Surrogate-model predictions

[ML-predicted HSE06] silicon, 1NN complex of one Fe atom in an interstitial position with one Pd atom in place of a host Si atom: energy released by the reaction Pd_Si(0) + Fe_i(0) → Pd_Si–Fe_i(0) = 0.98 eV
[ML-predicted HSE06] low quartz (SiO2), S_O substitutional defect adjacent to the Sr-on-Si substitution: association energy for S_O(0) + Sr_Si(-1) → S_O–Sr_Si(-1) = 2.24 eV
[surrogate HSE06] baddeleyite (ZrO2), Ag in place of one Zr atom paired with Na in place of one Zr atom: fixed-charge binding energy for Ag_Zr(-1) + Na_Zr(-1) → Ag_Zr–Na_Zr(-2) = 0.91 eV
[ML-predicted HSE06] θ-Al2O3, N on O's site next to Na on Al's site: fixed-charge binding energy (q = 0) = 2.32 eV
[ML-predicted HSE06] wurtzite GaN, As substituting for Ga directly beside the V_N defect: binding energy (positive if they attract) (As_Ga(+1) + v_N(+1) → As_Ga–v_N(+2)) = 0.69 eV
[ML-predicted HSE06] baddeleyite-type HfO2, complex of a single Cd atom replacing Hf and Li substituting for Hf at nearest-neighbour separation: binding energy (positive if they attract) (between neutral defects) = 1.05 eV
[ML-estimated HSE06] 3C-SiC, Be on Si's site next to Mg on C's site: stabilization energy of the pair in Be_Si(-1) + Mg_C(+1) → Be_Si–Mg_C(0) = 3.37 eV
[surrogate HSE06] β-Ga2O3, substitutional P on the O sublattice paired with a Ti_Ga substitution: binding energy (positive if they attract) (P_O(+3) + Ti_Ga(+1) → P_O–Ti_Ga(+4)) = -0.96 eV
[surrogate HSE06] cubic BN, Zn occupying one B site immediately neighbouring Ti at a site normally held by B: reaction energy gain for Ti_B(-1) + Zn_B(-1) → Ti_B–Zn_B(-2) = -0.37 eV
[ML-HSE06] wurtzite AlN, substitutional Zr on the Al site as a nearest neighbour of one Sc atom in place of a host Al atom: charge-neutral pair binding energy = 0.35 eV
[ML-estimated HSE06] β-Si3N4 in P63/m, first-neighbour pair formed by Sn on the Si sublattice and the Be-on-Si substitution: charge-neutral pair binding energy = 0.45 eV
[ML-HSE06] diamond, H substituting for C paired with a K atom occupying a C site: pair binding energy at total charge -2 = 4.46 eV
[estimated HSE06] zinc-blende GaAs, I on the As site next to a missing Ga atom: binding energy (positive if they attract) (I_As(+2) + v_Ga(-1) → I_As–v_Ga(+1)) = 1.66 eV
[surrogate HSE06] HfZrO4 in Pc, one Ga atom in place of a host Hf atom immediately neighbouring Si on the Zr sublattice, an ordered alloy: complex binding energy for total charge 0 = 0.61 eV